Estimated by a model fitted to DFT

Formula & Symmetry & System & Theory & Remark & Result \\
\hline
polar orthorhombic HfO2 & - & substitutional Ni on the Hf site immediately neighbouring interstitial Cu & estimated HSE06 & shallow levels aren't counted & transition level for +2/+1 relative to the VBM 1.02 eV \\
α-quartz SiO2 & P3221 & Be on Si's site next to a vacancy of Si & estimated HSE06 & shallow levels aren't counted & location of ε(-4/-6) above the valence band edge 6.27 eV \\
wurtzite AlN & - & Nb replacing an Al atom paired with a V_Al vacancy & ML-predicted HSE06 & shallow levels aren't counted & -2/-3 thermodynamic level (from VBM) 5.34 eV \\
h-BN & P63/mmc & complex of Ag replacing a B atom and Ag at a B site & estimated HSE06 & shallow levels aren't counted & transition level above valence band (0/-1) 1.96 eV \\
beta-Ga2O3 & - & Zn_Ga-Cr_i pair & surrogate HSE06 & shallow levels aren't counted & location of ε(+2/+1) above the valence band edge 1.86 eV \\
Hf0.5Zr0.5O2 in hafnia's polar orthorhombic form, with Hf and Zr in alternate (001) planes & - & Lu_Zr-Sb_Zr complex & estimated HSE06 & shallow levels aren't counted & -2/-3 level relative to the VBM 5.44 eV \\
sapphire (Al2O3) & - & first-neighbour pair formed by the Ga-on-Al substitution and the Mn interstitial & ML-HSE06 & shallow levels aren't counted & energy of the +4/+3 transition above the valence band top 0.64 eV \\
zircon-type HfSiO4 & - & extra Ni atom between lattice sites directly beside the Mn_Hf substitutional defect & estimated HSE06 & shallow levels aren't counted & +2/+1 level relative to the VBM 1.68 eV \\
hexagonal La2O3 & - & P-on-La substitution in the first coordination shell of Ni at an interstitial site & ML-estimated HSE06 & shallow levels aren't counted & thermodynamic charge transition level (0/-2) from the valence band 4.16 eV \\
β-Si3N4 & - & nearest-neighbour pair of Cd occupying one Si site and Ag occupying one Si site & ML-predicted HSE06 & shallow levels aren't counted & transition level above valence band (-3/-4) 2.95 eV \\
4H-SiC & - & Na interstitial adjacent to the In_C substitutional defect & estimated HSE06 & shallow levels aren't counted & energy of the +2/+1 transition above the valence band top 0.58 eV \\
zircon-type ZrSiO4 & - & single Nb atom replacing Si adjacent to the In-on-Zr substitution & surrogate HSE06 & shallow levels aren't counted & thermodynamic +1/0 level above the valence band 0.17 eV \\
wurtzite GaN & P63mc & Ca on Ga's site next to interstitial Cl & estimated HSE06 & shallow levels aren't counted & energy of the +1/0 transition above the valence band top 0.29 eV \\